{"compound": "AgNb3O8", "space_group": "Cm", "method": "ML-r²SCAN", "hole mass [m_e]": 7.2}
{"compound": "Ce2H4Se", "space_group": "R-3m, No. 166", "method": "ML-r²SCAN+rVV10", "hole mass [m_e]": 8.9}
{"compound": "NaTlRhMo2O3(PO4)3", "space_group": "P-1", "method": "ML-r²SCAN+U", "hole mass [m_e]": 4.1}
{"compound": "NaCa2AsSeS3", "space_group": "P-1", "method": "ML-r²SCAN", "hole mass [m_e]": 1.54}
{"compound": "CdCu(TeO4)2", "space_group": "P1, No. 1", "method": "ML-r²SCAN", "hole mass [m_e]": 8.7}
{"compound": "NaHf2NpSn2Cl18", "space_group": "C2/m, No. 12", "method": "ML-r²SCAN+rVV10", "hole mass [m_e]": 12.9}
{"compound": "CaBa2O4", "space_group": "Cmcm", "method": "ML-r²SCAN+U", "hole mass [m_e]": 2.80}
{"compound": "K3NbNp2N6", "space_group": "C2/m, No. 12", "method": "ML-r²SCAN", "hole mass [m_e]": 5.3}